Surrogate-model predictions

- cubic Nb3Pt (110) on α-Tl (0001): ML-estimated r2SCAN+rVV10 W_sep 2.2 J m⁻²